| Crystal | Functional | Remark | Valence offset (film less substrate) [eV] |
|---|---|---|---|
| anti-Ruddlesden-Popper Ca$_4$P$_2$O (001)/cubic Si (100) heterojunction | ML-r2SCAN+rVV10 with HSE06 band edges | - | -0.9 |
| C2/m As2Te3(001) on F-43m ZnTe(110) | ML-r2SCAN+rVV10 with HSE06 band edges | - | 0.2 |
| trigonal GeO$_2$ (10$\bar{1}$0)/fergusonite NdNbO$_4$ (22$\bar{1}$) heterojunction | ML-r2SCAN+rVV10 with HSE06 band edges | 4f levels left out | -1.0 |
| rhombohedral AgScO$_2$ (01$\bar{1}$2)/tetragonal Ca$_2$ZnN$_2$ (001) heterojunction, fit 2 | ML-r2SCAN+rVV10 with HSE06 band edges | - | -2.1 |
| monoclinic Ga$_2$Se$_3$ (010)/cubic BaSnO$_3$ (110) heterojunction, fit 2 | ML-r2SCAN+rVV10 with HSE06 band edges | - | 2.4 |
| wurtz-stannite Cu$_2$HgSiSe$_4$ (010)/trirutile MgSb$_2$O$_6$ (001) heterojunction, fit 3 | ML-r2SCAN+rVV10 with HSE06 band edges | - | 1.8 |
| Fm-3m Xe(110) on P-3m1 CaMg2N2(0001) | ML-r2SCAN+rVV10 with HSE06 band edges | - | -4.6 |
| lorándite TlAsS$_2$ (001)/orthorhombic MgTe$_2$O$_5$ (010) heterojunction | ML-r2SCAN+rVV10 with HSE06 band edges | - | 0.6 |
| hexagonal K$_3$Sb (10$\bar{1}$1)/kesterite Cu$_2$ZnGeTe$_4$ (001) heterojunction | ML-r2SCAN+rVV10 with HSE06 band edges | - | 0.0 |
| cubic RbCaF$_3$ (110)/rhombohedral CuGaO$_2$ (01$\bar{1}$2) heterojunction | ML-r2SCAN+rVV10 with HSE06 band edges | - | -4.7 |
| cubic SrO (100)/orthorhombic Sr$_2$Nb$_2$O$_7$ (010) heterojunction | ML-r2SCAN+rVV10 with HSE06 band edges | - | 1.9 |
| orthorhombic GeSe (100)/tetragonal CaO$_2$ (001) heterojunction | ML-r2SCAN+rVV10 with HSE06 band edges | - | 1.5 |
| cubic BaF$_2$ (111)/cubic Na$_2$Se (110) heterojunction | ML-r2SCAN+rVV10 with HSE06 band edges | - | -4.3 |
| I4/mcm BaTe2(112) on P63/mmc YCuO2(10-10) | ML-r2SCAN+rVV10 with HSE06 band edges | - | 1.7 |
| tetragonal AgTaF$_6$ (102)/tetragonal CuInS$_2$ (101) heterojunction | ML-r2SCAN+rVV10 with HSE06 band edges | - | -2.2 |
| zircon-type ZrSiO$_4$ (100)/rhombohedral RbHoO$_2$ (10$\bar{1}$1) heterojunction, fit 4 | ML-r2SCAN+rVV10 with HSE06 band edges | 4f levels left out | -1.4 |
| rhombohedral Ba$_3$W$_2$O$_9$ (11$\bar{2}$3)/β-K$_2$SO$_4$ (100) heterojunction | ML-r2SCAN+rVV10 with HSE06 band edges | - | 0.5 |
| cubic TiPtGe (100)/cubic CdSe (100) heterojunction | ML-r2SCAN+rVV10 with HSE06 band edges | - | 0.9 |
| tetragonal Pb$_2$ZrTiO$_6$ (110) [perovskite (100)]/orthorhombic LaGaO$_3$ (001) heterojunction | ML-r2SCAN+rVV10 with HSE06 band edges | - | 1.0 |
| Fd-3m Ge(100) on I-42m Cu2CdSnS4(001) | ML-r2SCAN+rVV10 with HSE06 band edges | - | 0.9 |
| rhombohedral Bi$_2$GeTe$_4$ (0001)/rhombohedral Cs$_2$O (0001) heterojunction | ML-r2SCAN+rVV10 with HSE06 band edges | - | -0.3 |
| wurtz-stannite Cu$_2$ZnSiS$_4$ (010)/rhombohedral MgAl$_2$Se$_4$ (0001) heterojunction | ML-r2SCAN+rVV10 with HSE06 band edges | - | -0.5 |
| F-43m LiZnP(110) on Pnna GeAsSe(001) | ML-r2SCAN+rVV10 with HSE06 band edges | - | 1.5 |
| monoclinic ZnAs$_2$ (100)/hexagonal ZnO (10$\bar{1}$0) heterojunction | ML-r2SCAN+rVV10 with HSE06 band edges | - | 2.3 |
| trigonal SnS$_2$ (0001)/orthorhombic RuP$_2$ (001) heterojunction | ML-r2SCAN+rVV10 with HSE06 band edges | - | -1.1 |
| P21/c Mg3P2O8(011) on F-43m GaSb(110) | ML-r2SCAN+rVV10 with HSE06 band edges | - | -4.5 |
| rhombohedral TlErS$_2$ (0001)/hexagonal BN (0001) heterojunction | ML-r2SCAN+rVV10 with HSE06 band edges | 4f levels left out | 2.8 |
| Pnma SrIn2O4(100) on Fd-3m Si(111) | ML-r2SCAN+rVV10 with HSE06 band edges | - | -2.8 |
| cubic GaP (110)/orthorhombic GeS (001) heterojunction | ML-r2SCAN+rVV10 with HSE06 band edges | - | -0.1 |
| tetragonal Ca$_4$As$_2$O (001)/orthorhombic SnS (100) heterojunction | ML-r2SCAN+rVV10 with HSE06 band edges | - | 0.2 |
| P3121 BeF2(10-10) on Fd-3m Gd2Ti2O7(100) | ML-r2SCAN+rVV10 with HSE06 band edges | 4f levels left out | -3.1 |
| InSe (0001) (P$\bar{6}$m2)/hexagonal GaN (0001)A heterojunction | ML-r2SCAN+rVV10 with HSE06 band edges | - | 2.2 |